Estimated by a model fitted to DFT

| Formula | Method | W$_{sep}$ [J m-2] |
|---|---|---|
| Pm$\bar{3}$m YPt$_3$ (111) on a P2$_1$/c MoO$_2$ (10$\bar{1}$) substrate | ML-r2SCAN+rVV10 | 1.6 |